Values estimated by a neural network for known or invented materials (not first-principles results):

Ta3Lu/HfSiO4 / ML-r2SCAN (remark: a learned potential made the glass; this method failed a lab check) / effective metal work function: 3.81 eV
W3Si/ZrO2 / ML-r2SCAN (remark: a learned potential made the glass; this method failed a lab check) / effective metal work function: 4.11 eV
Sb3Ir on amorphous ZrO2 / ML-r2SCAN (remark: a learned potential made the glass; this method failed a lab check) / effective metal work function: 4.69 eV
crystalline WAlN2/ZrO2, interfacial oxygen 2 nm⁻² / ML-r2SCAN (remark: a learned potential made the glass; this method failed a lab check) / effective metal work function: 3.80 eV
BeBi/Al2O3 / ML-r2SCAN (remark: a learned potential made the glass; this method failed a lab check) / effective metal work function: 3.82 eV
crystalline WAlC2/ZrO2 / ML-r2SCAN (remark: a learned potential made the glass; this method failed a lab check) / effective metal work function: 4.28 eV
MgMo/HfO2, interfacial oxygen 4.5 nm⁻² / ML-r2SCAN (remark: a learned potential made the glass; this method failed a lab check) / effective metal work function: 3.50 eV
Ir3Mo/SiO2 / ML-r2SCAN (remark: a learned potential made the glass; this method failed a lab check) / effective metal work function: 4.67 eV
largely disordered ReTl on amorphous HfO2 with 4.5 O/nm² between them / ML-r2SCAN (remark: a learned potential made the glass; this method failed a lab check) / effective metal work function: 4.72 eV
LaTl/HfO2 / ML-r2SCAN (remark: a learned potential made the glass; this method failed a lab check) / effective metal work function: 3.31 eV
crystalline Sn3AlC4/ZrO2 / ML-r2SCAN (remark: a learned potential made the glass; this method failed a lab check) / effective metal work function: 3.83 eV
SrPb/Al2O3 / ML-r2SCAN (remark: a learned potential made the glass; this method failed a lab check) / effective metal work function: 3.31 eV
largely disordered PbZn on amorphous HfSiO4 with 2 O/nm² between them / ML-r2SCAN (remark: a learned potential made the glass; this method failed a lab check) / effective metal work function: 4.62 eV
largely disordered Os3Ni on amorphous Al2O3 / ML-r2SCAN (remark: a learned potential made the glass; this method failed a lab check) / effective metal work function: 4.86 eV
Ti3Ta/ZrO2, interfacial oxygen 7 nm⁻² / ML-r2SCAN (remark: a learned potential made the glass; this method failed a lab check) / effective metal work function: 3.71 eV
crystalline Ta3V/Al2O3, interfacial oxygen 4.5 nm⁻² / ML-r2SCAN (remark: a learned potential made the glass; this method failed a lab check) / effective metal work function: 4.09 eV